Learned estimates of DFT results

When Ca2LaInPt2Sn3 (space group Amm2) is calculated with ML-r2SCAN, the Debye velocity is 2.37 km s⁻¹.
We ran ML-r2SCAN+rVV10 on monoclinic Ge4H8CuV2O6 (space group P2_1/c) and found that its Debye velocity is 2.42 km s⁻¹.
When cubic Mg3NF3 (space group Pm-3m) is calculated with ML-r2SCAN, the Debye velocity is 5.88 km s⁻¹.
When orthorhombic IrCo2Sc6 (space group Immm) is calculated with ML-r2SCAN, the Debye velocity is 2.61 km s⁻¹.